{"formula": "PdSi/O-terminated diamond(111) metal-semiconductor junction", "xc": "ML-r²SCAN with HSE06 band edges", "remark": "this method failed a lab check", "n-type barrier height [eV]": 3.07}
{"formula": "Sc2Pt/c-BN(001) metal-semiconductor junction", "xc": "ML-r²SCAN with HSE06 band edges", "remark": "this method failed a lab check", "n-type barrier height [eV]": 3.42}
{"formula": "Ta3Sn on Ge(001)", "xc": "ML-r²SCAN with HSE06 band edges", "remark": "this method failed a lab check", "n-type barrier height [eV]": 0.57}
{"formula": "TiTe on Ge(111)", "xc": "ML-r²SCAN with HSE06 band edges", "remark": "this method failed a lab check", "n-type barrier height [eV]": 0.50}